Surrogate-model predictions for real and hypothetical materials.

At the ML-r2SCAN+rVV10 level, Fe6Te5Se in P-62m shows a shear modulus of 25.0 GPa. According to ML-r2SCAN, tetragonal ZrZn2Sn in P4_2/mmc, #131 has a shear modulus of 61 GPa. According to ML-r2SCAN+rVV10, Na2Ba7Sn2As8 in P-4m2 has a shear modulus of 21.3 GPa. At the ML-r2SCAN level, rhombohedral Pa2HfN3 in R-3m, #166 shows a shear modulus of 129 GPa.